Machine-learning estimates, not calculations

surrogate hybrid DFT (HSE06) run on θ-Al2O3, aluminum vacancy neighboring a nickel interstitial defect finished: E_bind for V_{Al}′′′ + Ni_{i}^{•} -> (V_{Al}-Ni_{i})′′ (energy released on pairing) = 3.18 eV
ML-predicted hybrid DFT (HSE06) run on 3C-SiC (space group F-43m), Cl on C's site next to Sb on Si's site finished: E_bind for Cl_{C}^{•} + Sb_{Si}^{•} + 2 e⁻ -> (Cl_{C}-Sb_{Si})^{×} (energy released on pairing) = 0.53 eV
surrogate hybrid DFT (HSE06) run on diamond cubic Si (space group Fd-3m), As on Si's site next to interstitial Co finished: E_bind for Fermi level at the conduction band minimum (energy released on pairing) = 0.22 eV
ML-predicted hybrid DFT (HSE06) run on periclase (MgO), iron interstitial defect neighboring a magnesium self-interstitial finished: E_bind for Fe_{i}^{•••} + Mg_{i}^{••} -> (Fe_{i}-Mg_{i})^{•••••} (energy released on pairing) = -2.01 eV